Surrogate-model predictions

According to ML-HSE06, N occupying one O site adjacent to the O interstitial in beta-Ga2O3 has an energy lowering upon pairing, N_O(0) + O_i(0) → N_O–O_i(0) of 0.65 eV.

According to estimated HSE06, a copper interstitial paired with a hydrogen atom at an interstitial site in α-Al2O3 (space group R-3c) has a reaction energy gain for Cu_i(+3) + H_i(+1) → Cu_i–H_i(+4) of -0.96 eV.

According to estimated HSE06, the nearest-neighbour configuration of substitutional Li on the Hf site and the Ta-on-Hf substitution in monoclinic HfO2 (space group P21/c) has a stabilization energy of the pair in Li_Hf(-3) + Ta_Hf(+1) → Li_Hf–Ta_Hf(-2) of 0.94 eV.

At the ML-HSE06 level, a H atom at an interstitial site beside Li at a Si site in SiGe, ordered as zinc blende (the real alloy is random) shows a binding energy (positive if they attract) (Li_Si(-1) + H_i(+1) → Li_Si–H_i(0)) of 1.31 eV.

At the surrogate HSE06 level, interstitial F beside Ca substituting for Si in zircon-type ZrSiO4 shows a binding energy (positive if they attract) (Fermi level at the valence band's top) of 0.93 eV.

According to ML-estimated HSE06, Al on C's site next to interstitial F in diamond has a binding energy for all-neutral constituents of 3.03 eV.

At the ML-estimated HSE06 level, a nearest-neighbor pair of a Co atom at an interstitial site and a Mo atom occupying a Ga site in zinc-blende GaAs shows a binding energy of the 0 complex of 0.68 eV.

At the ML-predicted HSE06 level, the As_Mo-Y_Mo complex in bulk 2H-MoS2 shows a binding energy (positive if they attract) (Fermi level at the valence band's top) of 0.87 eV.

According to estimated HSE06, a complex of Se occupying one N site and P substituting for N at nearest-neighbour separation in w-AlN has a binding energy of the 0 complex of 0.14 eV.

At the ML-estimated HSE06 level, the Mg_Y-S_O pair in cubic Y2O3 (space group Ia-3) shows a pair binding energy (Mg_Y(-1) + S_O(+4) → Mg_Y–S_O(+3)) of 2.86 eV.

At the estimated HSE06 level, an extra Li atom between lattice sites as a nearest neighbour of P substituting for In in zinc-blende InP (space group F-43m) shows a neutral binding energy of 0.46 eV.

According to ML-predicted HSE06, the nearest-neighbour pair of Hf occupying one Si site and Ta occupying one Si site in orthorhombic Si2N2O has a binding energy of the -2 complex of 0.36 eV.